Machine-learning estimates, not calculations

Calculations on Fd-3m Si(110) on I41/a CaZnF4(001) with estimated r2SCAN+rVV10 yield an interfacial work of separation of 1.07 J/m^2.
Calculations on a tetragonal Hf2Si(101)/orthorhombic Pd7Se4(100) junction with estimated r2SCAN+rVV10 yield an interfacial work of separation of 3.93 J/m^2.
Calculations on a cubic LaNi2(111)/hexagonal Li3As(0001) junction with estimated r2SCAN+rVV10 (remark: this method failed a lab check: work of separation) yield an interfacial work of separation of 1.41 J/m^2.
Calculations on a fcc Co(111)/tetragonal CuBSe2(110) junction with estimated r2SCAN+rVV10 (remark: this method failed a lab check: work of separation) yield an interfacial work of separation of 1.78 J/m^2.
With estimated r2SCAN+rVV10, we obtain for an orthorhombic IrGe(101)/orthorhombic Bi2SiO5(110) junction (remark: this method failed a lab check: work of separation) an interfacial work of separation of 1.22 J/m^2.
With estimated r2SCAN+rVV10, we obtain for a CsCl-type NdCd(111)/rhombohedral Ti5Al2C3(0001) junction an interfacial work of separation of 3.02 J/m^2.
Calculations on a trigonal SrZn2P2(0001)/trigonal SrMg2N2(0001) junction with estimated r2SCAN+rVV10 yield an interfacial work of separation of 1.15 J/m^2.
With estimated r2SCAN+rVV10, we obtain for the Sn-terminated orthorhombic perovskite-structured CaSnO3(010)–Ni(001) interface (remark: this method failed a lab check: a work of adhesion's change between two substrates) an interfacial work of separation of 2.36 J/m^2.
Calculations on a rock-salt ThP(100)/orthorhombic PtSi(100) junction with estimated r2SCAN+rVV10 yield an interfacial work of separation of 2.13 J/m^2.
With estimated r2SCAN+rVV10, we obtain for a β-MoTe2(001)/orthorhombic PdP2O6(010) junction (remark: this method failed a lab check: work of separation) an interfacial work of separation of 0.25 J/m^2.
With estimated r2SCAN+rVV10, we obtain for a fluorite-type PtIn2(110)/cubic Cu3NbSe4(110) junction (remark: this method failed a lab check: work of separation) an interfacial work of separation of 1.01 J/m^2.
Calculations on P63/mmc Er(0001) on I4/mcm W5Si3(110) with estimated r2SCAN+rVV10 yield an interfacial work of separation of 3.72 J/m^2.